Within ML-r2SCAN+rVV10, C₁₀H₂₄CdCl₂N₄S₂ [P1̄] (remark: without LO-TO splitting) is found to have a highest Γ-point phonon frequency of 3405 cm-1.

Within ML-r²SCAN, InNbF₆ [P1] (remark: without LO-TO splitting) is found to have a highest Γ-point phonon frequency of 681 cm-1.